Na vacancy (V_Na) diffusion in NaMg₂AlSe₄ in I4̄2m, tetragonal (ion charge: 1, path: the easiest) was studied in ML-r2SCAN+rVV10 on a learned potential's paths, where its diffusion energy barrier equals 0.6 eV.